Approximate values: calculated results with some random noise added.

The hole barrier from the first layer into the second obtained with approximate HSE06 with spin–orbit coupling for In0.125Al0.875P/Al0.0625Ga0.9375P0.9375Sb0.0625 on In0.125Al0.875P(001) is about -0.73 eV.
In the approximate dielectric-dependent hybrid with spin–orbit coupling description of BiAl0.25Lu0.75O3/BaHf0.25Ti0.75O3 on KTaO3(001), the hole barrier from the first layer into the second is 1.1 eV.
The approximate dielectric-dependent hybrid with spin–orbit coupling value of the hole barrier from the first layer into the second for La0.5Y0.5InO3/PbSnO3, pseudomorphic on LaInO3(001) is about -0.37 eV.
The approximate HSE06 with spin–orbit coupling prediction for the hole barrier from the first layer into the second of SiGe (Ge fraction 0.25)/Ge, pseudomorphic on Si0.25Ge0.75(001) is about -0.6 eV.
Here the hole barrier from the first layer into the second for InAsSb (Sb fraction 0.375)/In0.1875Al0.3125Ga0.5Sb, pseudomorphic on InAs0.625Sb0.375(001) (remark: a layer has next to no gap) is given by approximate HSE06 with spin–orbit coupling as -0.20 eV.
Density functional theory with approximate HSE06 with spin–orbit coupling puts the hole barrier from the first layer into the second for InAs/InAsP (P fraction 0.875), pseudomorphic on InAs(001) at about 0.27 eV.
The entry for CdTe/HgMgTe (Hg fraction 0.625), pseudomorphic on CdTe(001) records the approximate HSE06 with spin–orbit coupling hole barrier from the first layer into the second as 0.14 eV.
The approximate dielectric-dependent hybrid with spin–orbit coupling result for the hole barrier from the first layer into the second of AgTaO3/Ba0.5Ca0.5TiO3, pseudomorphic on Ba0.5Ca0.5TiO3(001) is about 0.4 eV.
For InPSb (Sb fraction 0.5)/AlSb, pseudomorphic on InP0.5Sb0.5(001), the hole barrier from the first layer into the second at the approximate HSE06 with spin–orbit coupling level of theory is about 0.03 eV.
Checked the approximate HSE06 with spin–orbit coupling hole barrier from the first layer into the second for InAlSb (In fraction 0.375)/InAlSb (In fraction 0.25), pseudomorphic on InAs0.5625Sb0.4375(001) and got -0.11 eV.
